Machine-learning estimates, not calculations

formula  method  remark  work of separation [J/m²]
Pmn21 Ag3PS4(010) on Immm LiC(112)  ML-estimated r2SCAN+rVV10  -  0.5
Ni3N(11-21) on Cu2ZnGeS4(103)  ML-estimated r2SCAN+rVV10  this method failed a lab check: work of separation  1.7
I41/amd Sn(110) on R-3m CuRhO2(10-14)  ML-estimated r2SCAN+rVV10  this method failed a lab check: work of separation  2.2
AuZn(110) on orthorhombic perovskite BaTiO3(100)  ML-estimated r2SCAN+rVV10  this method failed a lab check: work of separation  1